Estimates, from a fitted model

# ML-estimated elastic constant C13 [GPa]; ML-estimated formation energy [eV atom⁻¹]
K2In3 = 13.1 -0.22
CdSe0.85S0.15 = 39.8 -0.73
Ga2Nb = 69 -0.32
Mn0.98Mg0.0097Fe0.0003Ca0.01CO3 = 75 -1.86
Mg0.96Mn0.04H2O2 = 8.9 -1.89
Sr3Ho4O9 = 60 -3.61
Zr0.69Ce0.31O2 [P42/nmc, No. 137] = 86 -3.74
MnH2 = 37.1 -0.12
GaN0.97O0.03 = 103 -0.76
Ti2Ta3Sn = 96 -0.23
VGe2 = 58 -0.17
ErAlV = 52 -0.27
Rh0.9Cu0.1Zn1.97 = 106 -0.38
V0.25Ti0.75O2 [P42/mnm, No. 136] = 151 -3.07